Surrogate-model predictions

monoclinic InGaZnO₄ [P2/m, No. 10], Sn-In pair (Sn_Zn–Inᵢ), an ordered alloy | estimated HSE06 | pairing energy for neutral pair from neutral constituents (energy released on pairing) 0.18 eV
α-Al2O3 [R-3c], Lu on Al's site next to a vacancy of Al | surrogate HSE06 | pairing energy for Lu_Al⁰ + V_Al⁻³ -> (Lu_Al-V_Al)⁻³ (energy released on pairing) 0.59 eV
C-type Sc₂O₃, N-Sr pair (NO–SrSc) | estimated HSE06 | pairing energy for N_O⁺⁴ + Sr_Sc⁰ -> (N_O-Sr_Sc)⁺⁴ (energy released on pairing) 1.05 eV
diamond cubic Si [Fd-3m], Te on Si's site next to Ti on Si's site | surrogate HSE06 | pairing energy for Te_Si⁺² + Ti_Si⁰ -> (Te_Si-Ti_Si)⁺² (energy released on pairing) 0.49 eV
alpha-Ge, Cl-Co pair (Clᵢ–Coᵢ) | ML-estimated HSE06 | pairing energy for EF at the CBM (energy released on pairing) 0.54 eV
o-HfO₂ [Pca2₁, No. 29], C-Co pair (Cᵢ–Coᵢ) | ML-HSE06 | pairing energy for Cᵢ⁺⁴ + Coᵢ⁺² -> (Cᵢ-Coᵢ)⁺⁶ (energy released on pairing) -1.28 eV
HfZrO4 [Pc], Cu on Zr's site next to F on O's site, an ordered alloy | ML-HSE06 | pairing energy for Cu_Zr⁻² + F_O⁺¹ -> (Cu_Zr-F_O)⁻¹ (energy released on pairing) 0.88 eV
tetragonal SrTiO₃ [I4/mcm, No. 140], Mo-Fe pair (Mo_Ti–Feᵢ) | estimated HSE06 | pairing energy for neutral pair from neutral constituents (energy released on pairing) 0.12 eV
3C-SiC, Ge-P pair (GeSi–PSi) | estimated HSE06 | pairing energy for Ge_Si⁰ + P_Si⁺¹ -> (Ge_Si-P_Si)⁺¹ (energy released on pairing) -0.01 eV
monoclinic ZrO₂, Ge-Cl pair (Ge_Zr–Clᵢ) | ML-estimated HSE06 | pairing energy for Fermi level at the host's own trapped hole's level (energy released on pairing) 0.5 eV
beta-Ga2O3 [C2/m], As on O's site next to Nb on Ga's site | ML-estimated HSE06 | pairing energy for As_O⁻¹ + Nb_Ga⁰ -> (As_O-Nb_Ga)⁻¹ (energy released on pairing) 0.38 eV
zinc-blende GaAs [F-43m], C on Ga's site next to In on Ga's site | ML-predicted HSE06 | pairing energy for C_Ga⁻¹ + In_Ga⁰ -> (C_Ga-In_Ga)⁻¹ (energy released on pairing) 0.2 eV
sinoite (Si₂N₂O), Ga-F pair (Ga_O–Fᵢ) | surrogate HSE06 | pairing energy for Ga_O⁺¹ + Fᵢ⁰ -> (Ga_O-Fᵢ)⁺¹ (energy released on pairing) 3.38 eV
cubic In₂O₃, Sc-N pair (Sc_In–Nᵢ) | ML-estimated HSE06 | pairing energy for Sc_In⁰ + Nᵢ⁰ -> (Sc_In-Nᵢ)⁰ (energy released on pairing) 0.41 eV
β-Si₃N₄, nitrogen divacancy (VN–VN) | estimated HSE06 | pairing energy for V_N⁺¹ + V_N⁺³ -> (V_N-V_N)⁺⁴ (energy released on pairing) -0.97 eV